Estimated by a model fitted to DFT

formula, system, theory, association energy (isolated defects minus complex) for (Cl(i)–Cu(i))^3+ formed from Cl(i)^+ + Cu(i)^2+ [eV]
rhombohedral lanthanum aluminium oxide, defect pair of Cl at an interstitial site and Cu at an interstitial site, ML-estimated HSE, 0.13